YSc₃O₆ (yttrium scandium oxide) (space group #148) by ML-r2SCAN with spin–orbit coupling → k-linear spin-splitting coefficient of the valence band 0.0000 eV Å
CuSrAsSe₃ (space group #9) by ML-r2SCAN with spin–orbit coupling → k-linear spin-splitting coefficient of the valence band 0.1728 eV Å
C18H13TcS2O2 (space group P-1) by ML-r2SCAN with spin–orbit coupling → k-linear spin-splitting coefficient of the valence band 0.0000 eV Å
YPd₂F₁₁ (yttrium palladium fluoride) (space group #140) by ML-r2SCAN with spin–orbit coupling → k-linear spin-splitting coefficient of the valence band 0.0000 eV Å
Rb₂CsVO₄ (rubidium cesium vanadium oxide) (space group #59) by ML-r2SCAN with spin–orbit coupling → k-linear spin-splitting coefficient of the valence band 0.0000 eV Å
ZnPdN₂F₃ (space group #160) by ML-r2SCAN with spin–orbit coupling → k-linear spin-splitting coefficient of the valence band 0.0832 eV Å
LaAsO₃(TeO₃) (space group #2) by ML-r2SCAN with spin–orbit coupling → k-linear spin-splitting coefficient of the valence band 0.0000 eV Å
RbBa2AcF8 (space group P-1) by ML-r2SCAN with spin–orbit coupling → k-linear spin-splitting coefficient of the valence band 0.0000 eV Å
FrAlH₂ (francium aluminum hydride) (space group #63) by ML-r2SCAN with spin–orbit coupling → k-linear spin-splitting coefficient of the valence band 0.0000 eV Å
Na₃Sc₂(BO₃)₃ (space group #167) by ML-r2SCAN with spin–orbit coupling → k-linear spin-splitting coefficient of the valence band 0.0000 eV Å
K₄SrSn₄HgO₁₂ (space group #3) by ML-r2SCAN with spin–orbit coupling → k-linear spin-splitting coefficient of the valence band 0.0808 eV Å
Y₂AgScSe₅ (yttrium silver scandium selenide) (space group #36) by ML-r2SCAN with spin–orbit coupling → k-linear spin-splitting coefficient of the valence band 0.1411 eV Å
KVPS5 (space group C2/m) by ML-r2SCAN with spin–orbit coupling → k-linear spin-splitting coefficient of the valence band 0.0000 eV Å
Ga₄Rh₂O₉ (gallium rhodium oxide) (space group #165) by ML-r2SCAN with spin–orbit coupling → k-linear spin-splitting coefficient of the valence band 0.0000 eV Å
Zn₃Si₂O₇ (space group #4) by ML-r2SCAN with spin–orbit coupling → k-linear spin-splitting coefficient of the valence band 0.0533 eV Å
CsMgAs (cesium magnesium arsenide) (space group #129) by ML-r2SCAN with spin–orbit coupling → k-linear spin-splitting coefficient of the valence band 0.0000 eV Å
C₁₈H₁₄Cl₂OTi (space group #2) by ML-r2SCAN with spin–orbit coupling → k-linear spin-splitting coefficient of the valence band 0.0000 eV Å
Ca₄SiI₄ (space group #12) by ML-r2SCAN with spin–orbit coupling → k-linear spin-splitting coefficient of the valence band 0.0000 eV Å
K₂Co(SO₄)₂ (space group #2) by ML-r2SCAN with spin–orbit coupling → k-linear spin-splitting coefficient of the valence band 0.0000 eV Å
Y₄Ga₂O₉ (yttrium gallium oxide) (space group #14) by ML-r2SCAN with spin–orbit coupling → k-linear spin-splitting coefficient of the valence band 0.0000 eV Å
LaCrTeO₆ (space group #149) by ML-r2SCAN with spin–orbit coupling → k-linear spin-splitting coefficient of the valence band 0.1337 eV Å
BaHI (space group #129) by ML-r2SCAN with spin–orbit coupling → k-linear spin-splitting coefficient of the valence band 0.0000 eV Å
C₅H₇N₃Te₃ (space group #14) by ML-r2SCAN with spin–orbit coupling → k-linear spin-splitting coefficient of the valence band 0.0000 eV Å
GaPCl (space group R-3m) by ML-r2SCAN with spin–orbit coupling → k-linear spin-splitting coefficient of the valence band 0.0000 eV Å